According to ML-r2SCAN+rVV10, InB4As5 [No. 20] has a G of 86 GPa.

According to ML-r2SCAN+rVV10 with HSE06 band edges, the Fm-3m LiCl(100)/Fm-3m Rb2PtCl6(100) interface, coincidence cell 2 has a valence-band edge of LiCl above that of Rb2PtCl6 of -1.14 eV.

At the ML-r2SCAN+rVV10 level, amorphous Si56La44 oxynitride with 7% N (remark: a learned potential made the glass) shows a mass density ρm of 4.48 g/cm3.

At the ML-r²SCAN level, Y5B6 [No. 65] shows a resistivity ρ at 300 K of 52 μΩ-cm.

According to ML-r²SCAN, a SnPt/a-SiO2 gate stack (remark: a learned potential made the glass) has an unrelaxed work of separation of 0.07 J/m^2.

According to ML-r²SCAN, a (101)-oriented Ca3Y21In7Ru surface [No. 123] has a work function Φ of 3.17 eV.

At the ML-HSE06 with spin–orbit coupling level, the interface of Al0.1875Ga0.8125N with ZnO (substrate: ZnO(0001)) (remark: this method failed a lab check) shows a conduction-band edge of ZnO above that of Al0.1875Ga0.8125N of -0.54 eV.

At the ML-r2SCAN+rVV10 level, Hf(0001) on Mg2SiO4(100) (olivine structure) (remark: this method failed a lab check) shows a work of separation (WoS) of 1.41 J/m^2.

According to ML-r2SCAN+rVV10, a-Hf0.82La0.09Lu0.09O1.228N0.454 (remark: a learned potential made the glass) has a per-atom formation energy of -3.17 eV per atom.

According to ML-r²SCAN, La2AgZn [Pmm2] has a predicted energy band gap of 0.00 eV.

According to ML-r2SCAN+rVV10 with HSE06 band edges, Al3Sc(111) on HfO2(210) (polar orthorhombic hafnia structure) has an n-type SBH of 1.99 eV.

At the ML-r2SCAN+rVV10 level, NiTe2/1L-PdSe2 shows an unrelaxed work of separation W_sep of 0.32 J/m^2.

According to ML-r²SCAN, Ag and Cu on each other's sites in ZrCu4Ag [F-43m] (charge: 0) has a close anti-site pair energy of 0.75 eV.

According to an ML model of a dielectric-dependent hybrid with spin–orbit coupling, the interface of β-Al1.5In0.5O3 with β-Al1.25Ga0.75O3 (substrate: β-AlIn0.5Ga0.5O3(001)) (remark: this method failed a lab check) has a conduction-band edge of β-Al1.25Ga0.75O3 above that of β-Al1.5In0.5O3 of 0.22 eV.

According to ML-r²SCAN, CsAsO3 [No. 11] has a hole mass of 8.5 m₀.

At the ML-r2SCAN with HSE06 band edges level, magnesium on the lanthanum site in MgLa2O5 [No. 63] (optimal growth conditions for forming the defect) (remark: further charges may be stable) shows a ΔHf (EF = E_VBM + Eg/2) of 1.00 eV.

According to ML-r2SCAN+rVV10 with HSE06 band edges, a Cmcm CaAg(001) contact on P3121 GeO2(10-10) (remark: this method failed a lab check) has an n-type SBH of 0.71 eV.

According to ML-RPBE, a (01-11)-oriented Lu2IrAs3 surface [No. 164] has an E_ads of CO (RPBE) of -1.46 eV.

According to ML-r2SCAN+rVV10, SnAs2S6 [No. 146] has a me* of 0.40 m₀.

At the ML-r2SCAN+rVV10 level, PdZrF8 [No. 123] shows a G of 33.3 GPa.

At the ML-GGA-PBEsol level, Hf6RbN8 [No. 225] shows a compression modulus of 185 GPa.

According to ML-HSE06+D3, SiGe2N4 [No. 166] has an E_f of -0.42 eV per atom.

According to ML-r²SCAN, Tl6WO12 [R-3] (at 300 K) has a lattice thermal conductivity without isotope scattering of 2.07 W/(m·K).

According to ML-r2SCAN+rVV10 with HSE06 band edges, the P43212 Y2Ge2O7(001)/Pc Ag2ZnSiS4(010) interface has a valence-band edge of Y2Ge2O7 above that of Ag2ZnSiS4 of -2.13 eV.

According to ML-HSE06 with spin–orbit coupling, Zn0.1875Cd0.8125Se/In0.625Al0.25Ga0.125As on InAs(001) (remark: this method failed a lab check) has a conduction-band edge of In0.625Al0.25Ga0.125As above that of Zn0.1875Cd0.8125Se of -0.01 eV.

According to ML-HSE06 with spin–orbit coupling, the interface of Al0.5625Ga0.4375Sb with InAs0.0625P0.9375 (substrate: InAs(001)) (remark: this method failed a lab check) has a valence-band edge of Al0.5625Ga0.4375Sb above that of InAs0.0625P0.9375 of 0.63 eV.

According to ML-r2SCAN+rVV10, amorphous Si35Sn8Te57 (remark: a learned potential made the glass) has a per-atom formation energy of 0.01 eV per atom.

At the ML-r²SCAN level, Ta4V3Pd [No. 123] shows an E_f of -0.08 eV per atom.

At the ML-r²SCAN level, the (10-12) surface of Mg8Ti3TaCO7N4 [P63mc] shows a work function Φ of 3.21 eV.

According to ML-HSE, Ca30PoTeS28 [No. 7] has a predicted energy band gap of 2.25 eV.

According to ML-r2SCAN+rVV10, amorphous Ti31Fe25C44 at 2.361 g/cm³ (remark: a learned potential made the glass) has a per-atom formation energy of -0.06 eV per atom.

According to ML-r2SCAN+rVV10, Fm-3m TiN(100)/I-42d ZnGeAs2(110) (remark: this method failed a lab check) has a work of interfacial separation of 0.94 J/m^2.